Rough figures, taken from calculations and perturbed at random

3C-SiC (F-43m), N on C's site next to P on Si's site by approximate HSE06 → complex binding energy (positive = bound) for Fermi energy at the conduction band edge -0.4 eV
wurtzite GaN (P63mc), As on N's site next to Zn on Ga's site by approximate HSE06 (remark: As_N–Zn_Ga can rearrange into a lower defect) → complex binding energy (positive = bound) for As(N)^0 + Zn(Ga)^1- ⇌ (As(N)-Zn(Ga))^1- 0.33 eV
diamond cubic silicon, V(Si)–B(Si) pair by approximate HSE06 → complex binding energy (positive = bound) for B(Si)^1- + V(Si)^1+ ⇌ (B(Si)-V(Si))^0 1.34 eV
alpha-aluminum oxide, V(Al)–La(Al) pair by approximate HSE06 (remark: La_Al–v_Al(0) can rearrange into a lower defect; the host may rearrange around La_Al–v_Al(0); La_Al–v_Al can rearrange into a lower defect; v_Al can rearrange into a lower defect) → complex binding energy (positive = bound) for neutral pair from neutral constituents 2.34 eV
m-hafnia, V(O)–Sn(Hf) pair by approximate HSE06 → complex binding energy (positive = bound) for Sn(Hf)^0 + V(O)^0 ⇌ (Sn(Hf)-V(O))^0 2.21 eV
monoclinic ZrO2 (P21/c), Ga on Zr's site next to Sc on Zr's site by approximate HSE06 → complex binding energy (positive = bound) for Fermi energy at the conduction band edge 0.09 eV